Estimated by a model fitted to DFT

estimated HSE06 gives a complex of vanadium at an interstitial site and an Al atom occupying a Si lattice site in 4H-silicon carbide (space group P6₃mc, hexagonal) (remark: shallow levels aren't counted) a (+/0) level relative to the valence band maximum of 1.97 eV.
ML-estimated HSE06 predicts that a Mn–Li defect pair (Mnᵢ–Liᵢ) in β-gallium oxide (space group C2/m, monoclinic) (remark: shallow levels aren't counted) has a (3+/2+) level relative to the valence band maximum of 2.23 eV.
estimated HSE06 predicts that an Y–O defect pair (Y_Al–O_N) in 2H-aluminum nitride (remark: shallow levels aren't counted) has a (+/0) level relative to the valence band maximum of 4.93 eV.
ML-estimated HSE06 gives a Ge–B defect pair (Ge_Sc–B_Sc) in cubic scandium oxide (remark: shallow levels aren't counted) a (3+/2+) level relative to the valence band maximum of 0.17 eV.